Machine-learning estimates, not calculations

Compound  Case  Theory  Long-range migration barrier [eV]
Al2O3  Sb substituting Al and migrating via a Al vacancy carrying total charge -1, θ-phase  estimated r2SCAN  3.02